Every entry in this file is a machine-learned estimate of what the listed functional would return, not a calculated or measured result. Some random noise has been added.

For a system consisting of a complex of a P atom occupying a Si lattice site and an interstitial Co atom in zinc-blende SiGe (ordered alloy phase), the estimated HSE06 binding energy Eb (neutral pair from neutral constituents, positive means attraction) is about 0.46 eV.
The interface segregation energy (lowest-energy interface site minus semiconductor bulk site) that estimated r2SCAN assigns to Co at an interstitial site sitting between the ZrC film and the Si(110) surface (remark: an idealized interface) is -2.5 eV.
For a complex of an interstitial Cu atom and an interstitial Li atom in germanium (Ge), we find the estimated HSE06 pairing energy for neutral pair from neutral constituents (energy cost of separating the pair) to be about 0.86 eV.
Estimated r²SCAN+rVV10 | a film of Fe(110) on O-ended PdCoO2(0001) (delafossite type) with 7.3 atoms/nm² of Mn at the interface (remark: this method has passed no lab check, and failed one on pairs that react) | work of separation (relaxed separated slabs minus the joined interface, per unit area, with the impurity on its preferred side) | 3.9 J/m²
This section concerns W on Ge's site next to interstitial Co in diamond-cubic Ge (Fd-3m), whose association energy (positive if bound) for neutral defects in estimated HSE06 is 1.7 eV.
Method: estimated r2SCAN; property: interface segregation energy (referenced to the dopant inside the semiconductor, negative if the best interface site attracts it); structure: the Li interstitial at the interface that Si(001) forms with amorphous Zr0.6Tm0.4O1.54N0.17 (remark: an idealized interface; a learned potential made the glass); value: -3.5 eV.
For the binding energy (positive if they attract) (between neutral defects) of Scᵢ–Tiᵢ in diamond cubic Si (Fd-3m), estimated HSE06 yields about 0.9 eV.
The table lists the estimated HSE06 binding energy of the complex (neutral defects, positive = bound) for molybdenum at an interstitial site neighboring arsenic at the nitrogen position (Mo_i–As_N) in AlN as 1.39 eV.
Within the estimated HSE06 approximation, the binding energy (isolated defects minus complex) for neutral pair from neutral constituents for the vanadium interstitial paired with a Ti substitutional in silicon-I takes the value 1.4 eV.
The estimated HSE06 result for the pair binding energy for neutral defects (positive = bound) of Ga on Hf's site next to Re on Hf's site in HfSiO4 (I41/amd) is about 1.9 eV.
For Mn at an interstitial site bound to a single Zn4V defect in diamond cubic elemental silicon (Fd-3m) (remark: all defects neutral), the incremental interstitial binding energy expected from estimated HSE06 is 1.68 eV.
The entry for substitutional Sb on the Si site at the interface of SiGe(110) with an overlayer of Zr5Ge3 (remark: an idealized interface) records the estimated r2SCAN dopant segregation energy (positive if the dopant prefers the semiconductor interior to every interface site) as -1.2 eV.
The pairing energy (neutral pair from neutral constituents, isolated defects minus complex) that estimated HSE06 assigns to a chlorine–zirconium defect pair ($\mathrm{Cl_{i}}$–$\mathrm{Zr_{i}}$) in hexagonal La$_2$O$_3$ is 4.6 eV.
In the estimated r2SCAN description of Mg(0001)/MgO(001) (rock salt type) with Zr at a coverage of 0.89 ML between film and substrate (remark: not checked against measurements), the work of separation (relaxed separated slabs minus the joined interface, per unit area, with the impurity on its preferred side) is 1.29 J/m².
